Machine-learning estimates, not calculations

* TiAl-terminated antiperovskite-type Ti3AlN(111) with a calcium(001) overlayer: ML-r²SCAN+rVV10 (remark: this method has passed no lab check, and failed one on pairs that react) work of separation 1.9 J m⁻²
* chalcopyrite magnesium germanium phosphide (100) covered by cubic yttrium dihydride (110): ML-r²SCAN+rVV10 (remark: this method failed a lab check: work of separation) work of separation 2 J m⁻²
* cubic perovskite-type SrVO3(110) with a Pt3Sn(111) overlayer: ML-r²SCAN+rVV10 (remark: this method has passed no lab check, and failed one on pairs that react) work of separation 0.9 J m⁻²
* P21/m TaSe3(001) on Pm-3m NiAl(110): ML-r²SCAN+rVV10 work of separation 1.1 J m⁻²
* body-centered tetragonal indium(101) covered by B2 ErMg(111): ML-r²SCAN+rVV10 work of separation 2.4 J m⁻²
* fluorite calcium fluoride (111) covered by hexagonal chromium aluminum carbide (0001): ML-r²SCAN+rVV10 (remark: this method failed a lab check: work of separation) work of separation 0.8 J m⁻²
* orthorhombic indium oxyfluoride (011) covered by fcc copper(110): ML-r²SCAN+rVV10 (remark: this method failed a lab check: work of separation) work of separation 1.2 J m⁻²
* cubic PdCu3(110) covered by titanium disilicide (021) [Cmcm]: ML-r²SCAN+rVV10 work of separation 3.5 J m⁻²
* P63/mmc Zr(0001) on Fd-3m HfMo2(110): ML-r²SCAN+rVV10 work of separation 4.2 J m⁻²
* orthorhombic La3TaO7(001) covered by cubic magnesium selenide (100): ML-r²SCAN+rVV10 work of separation 1.1 J m⁻²
* bcc potassium(111) covered by hexagonal pentatitanium trisilicide (0001): ML-r²SCAN+rVV10 work of separation 1.1 J m⁻²
* orthorhombic thallium(III) fluoride (010) covered by monoclinic Hf2Te(001): ML-r²SCAN+rVV10 (remark: this method failed a lab check: work of separation) work of separation 4.5 J m⁻²
* monoclinic Zn3Mo2O9(001) covered by tetragonal Hf3Ge2(100): ML-r²SCAN+rVV10 (remark: this method failed a lab check: work of separation) work of separation 2.9 J m⁻²
* orthorhombic YGe3(010) covered by trigonal Sb2Te(0001): ML-r²SCAN+rVV10 work of separation 1.5 J m⁻²
* hexagonal gallium nitride (11-20) covered by hexagonal Ta2AlC(0001): ML-r²SCAN+rVV10 (remark: this method failed a lab check: work of separation) work of separation 3.4 J m⁻²
* β-TeO3(01-12) covered by orthorhombic dinickel germanide (001): ML-r²SCAN+rVV10 (remark: this method failed a lab check: work of separation) work of separation 3.3 J m⁻²